Estimates, from a fitted model

Columns: ML-estimated lattice constant [Å]; ML-estimated Debye temperature Θ_D [K]; ML-estimated incompressibility [GPa]; ML-estimated melting point [K]; ML-estimated average volume per atom [Å³ per atom]
cubic strontium iron niobate (Fm-3m, #225) = 6.5, 490, 166, 2200, 12.50
hexagonal AlClK6Te4 (P6_3mc, #186) = 11.3, 160, 17.1, 1000, 36.7
hexagonal Mo0.948Ga0.954Si0.6588Ge0.4392 (P6_222, #180) = 4.60, 460, 158, 1600, 14.79
R-3 Sc14Al8Ge3 = 9.5, 420, 84, 1700, 20.1
tetragonal CeFeOS2 (P4/nmm, #129) = 4.26, 300, 82, 1600, 17.80
cubic Ba6O8Zr (Fm-3m, #225) = 10.5, 310, 80, 2100, 20.1
cubic PtRbSe (P2_13, #198) = 6.4, 150, 41.4, 1100, 27.9
I4/mmm Sr2CoO2Cu1.98S1.98Cr0.02 = 3.95, 280, 76, 1500, 15.68
tetragonal Ag2HgSiTe4 (I-4, #82) = 6.5, 150, 40.4, 920, 30.2
tetragonal N2Na4Sr (I4_1/amd, #141) = 5.40, 340, 41.3, 980, 20.0
cubic F6K2W (Fm-3m, #225) = 6.7, 250, 28.7, 920, 15.82
tetragonal YbRh1.84Ni0.16Si2 (I4/mmm, #139) = 4.15, 340, 174, 1900, 15.68
tetragonal BaF6Na (P4_2/m, #84) = 6.9, 240, 30.1, 580, 15.09
P63/m Sn3Pd10 = 4.90, 290, 166, 1600, 15.61
Fm-3m NaLi2BiF6 = 7.0, 340, 45.5, 910, 12.43
cubic Sr3Te (Fm-3m, #225) = 5.79, 170, 23.5, 1500, 40.8
cubic Nb0.13Ga0.87 (Im-3m, #229) = 8.3, 300, 84, 840, 17.25
hexagonal LiBr0.45F0.55 (P6_3mc, #186) = 3.87, 370, 41.1, 900, 14.54
tetragonal BaFeH8Mg2 (P4_2/mmc, #131) = 4.94, 450, 46.9, 1100, 10.54
hexagonal YGa1.39Sb0.61 (P6/mmm, #191) = 4.76, 300, 70, 1500, 22.1
Pm-3m Y3GaN = 4.68, 390, 97, 2000, 21.1
hexagonal B2CrHfIr2 (P-62m, #189) = 7.7, 390, 276, 2200, 11.99
rhombohedral N2NbRb (R-3m, #166) = 5.21, 300, 71, 1500, 19.39
cubic FLi3Te (Pm-3m, #221) = 4.34, 380, 43.0, 1100, 15.15